fcc Tb, neutral vacancy (Va<sub>Tb</sub>), Tb-rich by ML-r²SCAN → defect formation enthalpy ΔH<sub>f</sub> 1.69 eV
Mg3ZnO4 (I4/mmm), neutral O vacancy, O-rich by ML-r²SCAN+U → defect formation enthalpy ΔH<sub>f</sub> 5.93 eV